orthorhombic ScFe2Si2 (space group Pbcm) by ML-DFT-r2SCAN → DOS-weighted average phonon frequency ωav 274 cm⁻¹
monoclinic Sr2YAlO5 (space group P21/c) by ML-DFT-r2SCAN → DOS-weighted average phonon frequency ωav 326 cm⁻¹
tetragonal W3Ge (space group P42/n) by ML-DFT-r2SCAN → DOS-weighted average phonon frequency ωav 166 cm⁻¹
Sr3P3N7 (space group P2/c) by ML-DFT-r2SCAN → DOS-weighted average phonon frequency ωav 481 cm⁻¹
triclinic CaSb2F12 (space group P-1) by ML-r²SCAN+rVV10 → DOS-weighted average phonon frequency ωav 303 cm⁻¹
cubic As2BeIn (space group Fm-3m) by ML-DFT-r2SCAN → DOS-weighted average phonon frequency ωav 182 cm⁻¹
monoclinic Zr7BH8SN3 (space group C2/c) by ML-r²SCAN+rVV10 → DOS-weighted average phonon frequency ωav 656 cm⁻¹
IrV3O9 (space group P-1) by ML-DFT-r2SCAN → DOS-weighted average phonon frequency ωav 407 cm⁻¹
hexagonal Ba5V3O12Br (space group P63/m) by ML-DFT-r2SCAN → DOS-weighted average phonon frequency ωav 318 cm⁻¹
rhombohedral Mn5Cu2Ni3O15 (space group R3) by ML-r²SCAN+U → DOS-weighted average phonon frequency ωav 393 cm⁻¹
hexagonal CaKP (space group P-6m2) by ML-DFT-r2SCAN → DOS-weighted average phonon frequency ωav 156 cm⁻¹
hexagonal LaFe3Ge2 (space group P63/mmc) by ML-DFT-r2SCAN → DOS-weighted average phonon frequency ωav 163 cm⁻¹
hexagonal IrSi3 (space group P63/mmc) by ML-DFT-r2SCAN → DOS-weighted average phonon frequency ωav 263 cm⁻¹
monoclinic KNdGeS4 (space group P21) by ML-r²SCAN+rVV10 → DOS-weighted average phonon frequency ωav 193 cm⁻¹
monoclinic YTiO3F (space group C2/m) by ML-DFT-r2SCAN → DOS-weighted average phonon frequency ωav 349 cm⁻¹
monoclinic MgTi8O16 (space group C2) by ML-r²SCAN+U → DOS-weighted average phonon frequency ωav 383 cm⁻¹
monoclinic TlInN2 (space group C2/m) by ML-r²SCAN+rVV10 → DOS-weighted average phonon frequency ωav 296 cm⁻¹
orthorhombic NaSiON (space group Pca21) by ML-DFT-r2SCAN → DOS-weighted average phonon frequency ωav 477 cm⁻¹
monoclinic AuPO3 (space group P21/m) by ML-r²SCAN+rVV10 → DOS-weighted average phonon frequency ωav 474 cm⁻¹
hexagonal BeAlPO (space group P63mc) by ML-DFT-r2SCAN → DOS-weighted average phonon frequency ωav 429 cm⁻¹
rhombohedral LaPdO3 (space group R-3c) by ML-r²SCAN+U → DOS-weighted average phonon frequency ωav 267 cm⁻¹
monoclinic Cs2NaPO4 (space group P21/m) by ML-DFT-r2SCAN → DOS-weighted average phonon frequency ωav 343 cm⁻¹
rhombohedral SrNi12B6 (space group R-3m) by ML-DFT-r2SCAN → DOS-weighted average phonon frequency ωav 308 cm⁻¹
Tl2Se3 (space group Cc) by ML-DFT-r2SCAN → DOS-weighted average phonon frequency ωav 88 cm⁻¹